Surrogate-model predictions

When the Ca_Sn-Li_Sn complex in rutile SnO2 is calculated with ML-HSE06, the binding energy (positive if they attract) (Ca_Sn(-1) + Li_Sn(0) → Ca_Sn–Li_Sn(-1)) is 1.98 eV.
When a complex of an interstitial O atom and an extra Cu atom between lattice sites at nearest-neighbour separation in α-quartz SiO2 (space group P3221) is calculated with ML-HSE06, the pair binding energy at total charge 0 is 2.44 eV.
When Au on Ge's site next to C on Si's site in zinc-blende SiGe (space group F-43m) (an ordered alloy) is calculated with ML-estimated HSE06, the reaction energy gain for Au_Ge(0) + C_Si(0) → Au_Ge–C_Si(0) is 0.34 eV.
We ran surrogate HSE06 on a complex of magnesium in place of one silicon atom and sulfur in place of one nitrogen atom in β-Si3N4 and found that its binding energy (positive if they attract) (Mg_Si(0) + S_N(+1) + h⁺ → Mg_Si–S_N(+2)) is 1.6 eV.